tetragonal Rb2RaTa2O7 (I4/mmm) by ML-DFT-HSE06 => estimated band gap 3.53 eV
monoclinic CaMg3Pt6O16 (Cc) by ML-DFT-HSE06 => estimated band gap 2.98 eV
monoclinic NiPd2 (Cm) by ML-DFT-HSE06 => estimated band gap 0.00 eV
cubic Tl2NaInF6 (Fm-3m) by ML-DD-r²SCANH with spin-orbit coupling => estimated band gap 7.15 eV
beta-KBiS2 by ML-DD-RSH-CAM with spin-orbit coupling => estimated band gap 2.00 eV
monoclinic Se12H11N3O (P21) by ML-DFT-HSE06 => estimated band gap 2.30 eV
monoclinic Cd2GaSbTe2 (Cc) by ML-G0W0 with spin-orbit coupling => estimated band gap 1.00 eV
hexagonal ordered ZnTe0.25Se0.75 (P63mc) by ML-DFT-HSE06 => estimated band gap 2.01 eV
triclinic Sc4BiPd2Cl (P1) by ML-DFT-HSE06 => estimated band gap 0.00 eV
orthorhombic Pb8Br7NF8 (P212121) by ML-DFT-HSE06 => estimated band gap 3.88 eV
orthorhombic LiNa4FeO4 (Pbca) by ML-DFT-HSE06 => estimated band gap 4.02 eV
La5Si9Sn6O10 (R3) by ML-G0W0 with spin-orbit coupling => estimated band gap 0.93 eV